## YS/ZnS(001)
ML-r2SCAN results
interface energy: -0.83 J/m²

## MoIr/BP(110)
ML-r2SCAN results
interface energy: 1.79 J/m²